Machine-learning estimates, not calculations

| compound | symmetry | system | method | remark | result |
|---|---|---|---|---|---|
| low quartz (silica) | - | iron-calcium pair (Fe<sub>i</sub>–Ca<sub>Si</sub>) | estimated HSE06 | shallow levels aren't counted | trap level E<sub>t</sub> − E<sub>v</sub> (2+/+) 0.63 eV |
| c-silicon | - | manganese-sulfur pair (Mn<sub>i</sub>–S<sub>Si</sub>) | ML-HSE06 | - | association energy ((S<sub>Si</sub>-Mn<sub>i</sub>)<sup>×</sup> formed from S<sub>Si</sub><sup>×</sup> + Mn<sub>i</sub><sup>×</sup>, isolated defects minus complex) 1.5 eV |
| polar orthorhombic hafnium oxide | Pca2<sub>1</sub>, No. 29 | hydrogen-indium pair (H<sub>i</sub>–In<sub>Hf</sub>) | ML-estimated HSE06 | shallow levels aren't counted | trap level E<sub>t</sub> − E<sub>v</sub> (+/0) 0.43 eV |
| alpha-alumina | R-3c, No. 167 | beryllium-hafnium pair (Be<sub>i</sub>–Hf<sub>Al</sub>) | ML-predicted HSE06 | shallow levels aren't counted | trap level E<sub>t</sub> − E<sub>v</sub> (−/2−) 7.98 eV |